Estimates for ideal, clean interfaces

When a film of tetragonal Ca₄Sb₂O(001) on trigonal SiO₂(101̄1) is calculated with ML-r2SCAN+rVV10, the ideal work of separation is 1.67 J/m².

We ran ML-r2SCAN+rVV10 on Pm-3m SrHg(100) on I41md TaAs(103) and found that its ideal work of separation is 1.76 J/m².

When a film of hexagonal CdSe(0001)A on rhombohedral Ge₄As₂Te₇(0001) is calculated with ML-r2SCAN+rVV10, the ideal work of separation is 0.25 J/m².

When a film of cubic LaRu₂(110) on tetragonal AlGaAs₂(112) [zincblende (110)] is calculated with ML-r2SCAN+rVV10 (remark: this method failed a lab check: work of separation), the ideal work of separation is 2.34 J/m².